Estimated by a model fitted to DFT

According to ML-r2SCAN+rVV10, Pm-3n Mo3Ge(111) on P-6m2 NbN(10-10) has a work of separation of 3.13 J/m². At the ML-r2SCAN+rVV10 level, rhombohedral Ga2O3 (01-12)/rhombohedral InBO3 (10-11) shows a work of separation of 1.27 J/m². At the ML-r2SCAN+rVV10 level, 3C-Ag (100)/cubic ZrOS (100) (remark: this method failed a lab check: work of separation) shows a work of separation of 1.21 J/m². At the ML-r2SCAN+rVV10 level, face-centered cubic Rh (111)/tetragonal W2B (001) shows a work of separation of 6.14 J/m².